A fitted model's guesses (not first-principles results)

When Ca3Pt4In4 (Immm, No. 71) is calculated with ML-r2SCAN meta-GGA, the plasma frequency is 4.10 eV.
When Sr3ZnSn2 (P-3m1, No. 164) is calculated with ML-r2SCAN meta-GGA, the plasma frequency is 1.37 eV.